Machine-learning estimates, not calculations

At the estimated DFT-HSE06 level, a defect pair of a Sc substitutional on In and the C interstitial in c-In₂O₃ shows a binding energy of the complex for (Sc_{In}-Cᵢ)¹⁺ from Sc_{In}⁰ + Cᵢ¹⁺ (positive if bound) of 0.35 eV.
According to ML-predicted DFT-HSE06, a defect pair of a Ga substitutional on O and an Y substitutional on Zr in monoclinic ZrO₂ (remark: shallow levels aren't counted) has a triple acceptor level (2-/3-) above E_v of 4.34 eV.